Approximate values from a learned model for materials that may not exist (not simulated directly)

Q: What does ML-r2SCAN give for the calcium copper carbide Ca3Cu2C3 (C2/m, No. 12)?
A: The bare intraband plasma frequency ħω_p is 2.84 eV.